Provenance: each value below was estimated by a machine-learned model emulating the named method, and none was calculated or measured. Some random noise has been added.

Within the ML-predicted DFT-HSE06 approximation, the binding energy E$_{b}$ (neutral defects, energy released on pairing) for Cd on Si's site next to Se on Si's site in diamond cubic Si (Fd-3m) takes the value 2.49 eV.
Entry for Mg on Ge's site next to interstitial Fe in diamond-cubic Ge (Fd-3m): ML-predicted DFT-HSE06 binding energy (positive if they attract) (between neutral defects) = 1.75 eV.
In the ML-predicted DFT-HSE06 description of a single B interstitial bound to the dopant-decorated vacancy Sn2V in diamond-cubic Ge, the incremental binding energy (separate cluster and interstitial minus the combined complex, all neutral) is 5.0 eV.
Estimated interstitial-to-cluster binding energy for the complex formed when an extra Cl atom between lattice sites joins a vacancy whose nearest neighbours include two P in α-germanium (remark: all defects neutral) (ML-predicted DFT-HSE06): 3.0 eV.
Q: What is the ML-predicted DFT-HSE06 association energy for neutral defects (positive means attraction) for a Ba–Be defect pair (BaSi–BeGe) in zinc-blende SiGe (ordered alloy)? A: 1.6 eV.
